Estimates, from a fitted model

Columns: ML-estimated C12 [GPa]; ML-estimated hardness H [GPa]; ML-estimated volume per atom [Å³]; ML-estimated melting point [K]
Al<sub>4</sub>Cu<sub>6</sub>Ga<sub>2</sub>Ge<sub>6</sub>O<sub>27</sub>: 104 10 11.38 1632
ErSi2NNi2 [I4/mmm]: 109 10 13.16 1703
In<sub>0.7</sub>Ge<sub>0.3</sub>: 36.7 1.6 25.0 452
ReB12: 131 28 7.36 2138
V0.9Cr0.1: 124 3.5 13.61 1955
Ni<sub>0.97</sub>Ir<sub>0.03</sub> [Fm-3m, #225]: 159 1.4 11.04 1695
Zn<sub>0.1</sub>Fe<sub>0.9</sub>O: 126 5.7 10.33 1599
Ti0.98Hf0.02B1.97: 54 27 8.61 3453